Co2Fe3V3PaNaO18 [P-1]; ML-r²SCAN+U; hole mass: 9 m_e
glassy Sb48Te49W3; ML-r²SCAN+rVV10 (remark: a learned potential made the glass); Young's modulus: 23 GPa
CaAl2 on ZnO(0001); ML-r²SCAN with HSE06 band edges (remark: this method failed a lab check); electron barrier: -0.5 eV
GaSc7Cs8O16 [P4/nmm]; ML-G0W0 with spin-orbit coupling; predicted band gap: 4.9 eV
glassy Nb0.36La0.34W0.24Ta0.06O2.28; ML-r2SCAN (remark: a learned potential made the glass); static dielectric constant: 17
Si0.25Ge0.75–Si0.6875Ge0.3125 heterointerface, (110) orientation, at the in-plane lattice constant of Ge; ML-HSE06 + SOC (remark: this method failed a lab check); electron barrier from the first layer into the second: -0.3 eV
WSr4N4Cl2 [P21/m]; ML-r2SCAN; hole mass: 5 m_e
amorphous Lu0.8Y0.2O1.29N0.14 on GaN; ML-r²SCAN with hybrid band edges (remark: a learned potential made the glass; this method failed a lab check); electron barrier: 1.2 eV
AcGa2O3N [Cc]; ML-HSE06; predicted band gap: 3.6 eV
C2H9AgN2O2 [P21/c]; ML-r²SCAN+rVV10; energy of formation: -0.4 eV per atom
YLaK2Te4 (210) [P2/m]; an ML model of the study of adsorption in HSE06 (starting from r²SCAN+rVV10's structures); adsorption energy of CO by HSE06: -0.5 eV
P-3m1 MgBr2(0001) on Ama2 Sr2SnS4(100); ML-r²SCAN+rVV10 with HSE06 band edges; valence offset (film less substrate): -2.4 eV
VLu2PO8 [Pnna], iron interstitial; an ML model of the study of a defect (r²SCAN, against HSE06's band edges) (remark: further charges may be stable); defect's formation energy in mid-gap, under the growth that favours it: 1.2 eV
Ni5Ti [Cmmm]; ML-r2SCAN; predicted band gap: 0.0 eV
Ag10Te5Pd2Se5 [C2/m]; ML-r2SCAN; shear modulus: 12 GPa
YbPt2As2 [I4/mmm], Yb migration by the vacancy mechanism, path: the easiest; ML-r²SCAN on a learned potential's paths; migration barrier: 2.5 eV
amorphous Fe76B10Si14; ML-r2SCAN (remark: a learned potential made the glass); formation energy: 0.0 eV/atom
Pnma BaI2(100) on F-43m ZnSe(100); ML-r²SCAN+rVV10 with HSE06 band edges; valence offset (film less substrate): -0.9 eV
CdS0.875Te0.125–Al0.25Ga0.75As0.875P0.125 heterointerface, (110) orientation, at the in-plane lattice constant of GaAs; ML-HSE06 + SOC (remark: this method failed a lab check); electron barrier from the first layer into the second: 0.8 eV
Zn3Ta3Sc2 [R3m]; ML-r2SCAN; bulk modulus: 125 GPa
ZrBi on diamond(110); ML-r2SCAN; interface energy: 3.4 J/m²
Cs2Li3Br5 [C2/m]; ML-r²SCAN+rVV10; shear modulus: 8 GPa
NbY3O7 [C2221]; ML-r2SCAN; energy of formation: -3.6 eV per atom
Ac2Si2O7 (10-2) [P21/c]; ML-r2SCAN; surface energy: 0.9 J/m²
BaIn2O4 [Pmmm]; ML-r2SCAN; shear modulus: 58 GPa
Nb2AlNa3O6 [R-3m], tungsten dopant on a niobium site; ML-HSE06 (remark: further charges may be stable); transition level above valence band (0/-1): 2.3 eV
Cd3Zn2Ge5P10 [I-4]; ML-HSE06; predicted band gap: 1.9 eV
SrBa3O3 (10-1) [P21/m]; ML-r²SCAN+rVV10; surface energy: 0.4 J/m²
Fd-3m Ca2Ta2O7(110) on I-42d ZnGeP2(110); ML-r²SCAN+rVV10 (remark: this method failed a lab check); work of separation: 0.8 J/m²
amorphous Sb12As14Se74; ML-r²SCAN with HSE06's shift (remark: a learned potential made the glass; this method failed a lab check); predicted Tauc gap: 1.4 eV
Sc5RbS8 (20-1) [C2/m]; ML-r2SCAN; surface energy: 0.4 J/m²
cubic perovskite-type KTaO3(110) covered by Sn(100); ML-r²SCAN+rVV10 (remark: this method failed a lab check); work of separation: 0.5 J/m²